Estimates, from a fitted model

ML-estimated enthalpy of formation [eV/at.]:
NdSe$_{7}$Th$_{2}$: -1.81
ThPbS$_{3}$: -1.53
ThAg: -0.16
ThSn$_{2}$O$_{6}$: -2.71
ZnH6UO7: -1.66
ThMg$_{2}$H$_{16}$Br$_{4}$O$_{10}$: -1.51
Th$_{3}$Pd: -0.43
Y2.91Th0.09Fe5O12: -2.60
Th5Ir3: -0.84
SrPuO$_{3}$: -3.45
UH8S8: -0.44
KPuCs$_{2}$Cl$_{6}$: -2.38
NpCu$_{2}$: -0.08
AcHg$_{4}$SeBr$_{9}$: -1.02
NpIr$_{3}$: -0.54
Th$_{5}$Al$_{3}$: -0.36
UGeO$_{5}$: -2.65
O$_{6}$UV$_{2}$: -2.99
NpAsTe: -1.08